Neural-network predictions

crystal; space group; system; functional; remark; result
LuAlGa9Fe6W; P3m1; -; ML-r2SCAN; -; predicted energy band gap 0.00 eV
orthorhombic Ba4Sb2S; Pnma; -; ML-r²SCAN+rVV10; -; bulk modulus B0 29.4 GPa
ML MoSe2 on a NbN(100) electrode; -; -; ML-r²SCAN+rVV10 with HSE06 band edges; this method failed a lab check; n-type Schottky barrier height 0.33 eV
orthorhombic La3LuH6Se3O6(100) slab; P2_12_12_1; -; an ML model of the study of adsorption in HSE06+D4 (starting from r²SCAN's structures); -; E_ads of CO (HSE06+D4) -0.53 eV
CaHfTeO6; Pna21; -; ML-r2SCAN; -; isotope-pure κph at T = 300 K, averaged over directions (BTE, r2SCAN) 6.5 W/(m·K)
tetragonal Sc2Au2InSn; P-4m2; -; ML-r2SCAN; -; bulk modulus B0 96 GPa
AlCu2Si4AgTe10; P31c; -; ML-HSE06; -; predicted energy band gap 1.15 eV
double perovskite La2CoTiO6; -; -; ML-r²SCAN+U; without LO-TO splitting; ω_max(Γ) 693 1/cm
orthorhombic Tl2Sn2O5(010) slab; Cmcm; -; ML-r2SCAN; -; E_vac − E_VBM 5.20 eV
orthorhombic AlTaO4(010) covered by tetragonal CsAuCl3(112); -; -; ML-r²SCAN+rVV10; this method failed a lab check; work of separation 0.43 J m-2
orthorhombic MnFe2S4; Pmn2_1; at 300 K; ML-r²SCAN+rVV10; -; κL (isotopically pure) 5.5 W/(m·K)
rhombohedral Li3Al4AsS6; R3; As_Li defect; ML-r²SCAN with HSE06 band edges; further charges may be stable; acceptor level (0/−) above Ev 3.04 eV
Pb(001) coating on SrF2(111) (fluorite structure); -; -; ML-r²SCAN+rVV10; this method failed a lab check; work of separation 0.26 J m-2
rhombohedral Sc4Mg5As; R-3m; -; ML-r2SCAN; -; E_f -0.30 eV atom⁻¹
fluorite CaF2(111) covered by cubic BaTe(100); -; -; ML-r²SCAN+rVV10; this method failed a lab check; work of separation 0.40 J m-2
W; Im-3m; dilute Sb solute; ML-r2SCAN; -; solution energy E_sol (elemental solute reference) 2.21 eV
LiZn2AlS4; Pmn21; Br on S's site; an ML model of the study of a defect (r²SCAN, against HSE06's band edges); further charges may be stable; mid-gap defect formation energy in the most favourable chemical-potential limit 0.54 eV
monoclinic V5ScC6(001) slab; C2/m; -; ML-r2SCAN; -; work function φ 3.12 eV
rhombohedral Dy2(B3H2O6)3·6H2O; R32; -; ML-r²SCAN+rVV10; -; electron band mass 0.79 m₀
NbRuS4 in bilayer form; -; -; ML-r²SCAN+rVV10; this method failed a lab check; work of separation 0.373 J m-2
LiNpSb2; P4/nmm; -; ML-r2SCAN; without LO-TO splitting; ω_max(Γ) 266 1/cm
cubic La2Mn2O7; Fd-3m; La vacancy migration, ion charge: 3, path: the easiest; ML-HSE06 on a learned potential's paths; -; migration barrier Em 2.56 eV
Ba2Sr3O5; Ccc2; -; ML-r2SCAN; -; effective mass of holes 2.31 m₀
HfAl3 in contact with Si(110), with interfacial W; -; -; ML-r²SCAN with HSE06 band edges; this method failed a lab check; n-type Schottky barrier height 0.42 eV
orthorhombic CuO3; Imm2; -; ML-r²SCAN+U; without LO-TO splitting; ω_max(Γ) 1121 1/cm
Zr8Pd3Mn; P4/mmm; -; ML-r2SCAN; -; predicted energy band gap 0.00 eV
hexagonal Ba6GaN5; P6_3/mcm; at 300 K; ML-r2SCAN; -; κL (isotopically pure) 1.36 W/(m·K)
orthorhombic Y4Zr4N9(010) slab; Immm; -; ML-r2SCAN; -; E_surf 1.21 J m-2
Ta3Mn/a-Al2O3, with 7 O/nm² at the interface; -; -; ML-r2SCAN; "a learned potential made the glass; this method failed a lab check"; effective work function (EWF) 4.33 eV
Au3Cu in contact with ZnO(0001); -; -; ML-r2SCAN; -; γ_int 0.95 J m-2
cubic Ca3CoAg3Pt3Au; Fm-3m; -; ML-r2SCAN; -; Drude plasma energy ħΩ_p 3.56 eV
tetragonal ScVO4(101)/orthorhombic BiF3(010) heterointerface; -; -; ML-r²SCAN+rVV10 with HSE06 band edges; -; valence band lineup (film measured from the substrate) 1.20 eV